{"formula": "CoTeS3", "sg": "C2/m", "xc": "ML-r2SCAN+U", "estimated energy gap [eV]": 0.1}